Surrogate-model predictions

Formula, Symmetry, System, Theory, Remark, Result
HfSiO4, I41/amd, "Co migration by the interstitial mechanism, zircon-type, charge +3", ML-predicted DFT (r2SCAN), -, migration barrier 1.08 eV
monoclinic HfO2, P21/c, Co-In pair (Co_i–In_Hf), surrogate hybrid DFT (HSE06), -, binding energy (positive if they attract) (In_Hf(-1) + Co_i(+3) → In_Hf–Co_i(+2)) 1.11 eV
h-BN, P63/mmc, Li on B's site next to W on B's site, ML-predicted hybrid DFT (HSE06), -, binding energy (positive if they attract) (Li_B(-2) + W_B(+1) → Li_B–W_B(-1)) 2.52 eV
ordered Hf0.5Zr0.5O2, Pc, "Ti-Re pair (Ti_Hf–Re_Zr), an ordered alloy", ML-predicted hybrid DFT (HSE06), shallow levels aren't counted, transition level above valence band (-1/-2) 4.68 eV
3C-SiC, -, F-B pair (F_i–B_C), ML-estimated hybrid DFT (HSE06), -, binding energy (positive if they attract) (B_C(-1) + F_i(+1) → B_C–F_i(0)) 1.91 eV
Cu2O, Pn-3m, "Ru migration by the interstitial mechanism, cuprite, charge +3", surrogate hybrid DFT (HSE06), -, migration barrier 1.13 eV
wurtzite GaN, P63mc, Ca on Ga's site next to Sc on Ga's site, surrogate hybrid DFT (HSE06), -, binding energy (positive if they attract) (Ca_Ga(-1) + Sc_Ga(0) → Ca_Ga–Sc_Ga(-1)) 0 eV
bixbyite Y2O3, -, vacancy-Sc pair (V_O–Sc_Y), surrogate hybrid DFT (HSE06), -, binding energy (positive if they attract) (Sc_Y(0) + v_O(+1) → Sc_Y–v_O(+1)) 0.23 eV
θ-Al2O3, C2/m, F on O's site next to interstitial Ni, estimated hybrid DFT (HSE06), -, binding energy (positive if they attract) (Fermi level at mid-gap) -0.02 eV
anatase TiO2, I41/amd, La on Ti's site next to Zn on Ti's site, ML-predicted hybrid DFT (HSE06), shallow levels aren't counted, transition level above valence band (-1/-3) 1.48 eV
rhombohedral perovskite LaAlO3, -, Sr-Na pair (Sr_La–Na_La), ML-predicted hybrid DFT (HSE06), -, binding energy (positive if they attract) (Na_La(-2) + Sr_La(-1) → Na_La–Sr_La(-3)) -0.25 eV
MoS2, P63/mmc, "H migration by the interstitial mechanism, bulk 2H, charge +1", ML-predicted DFT (r2SCAN), -, migration barrier 0.55 eV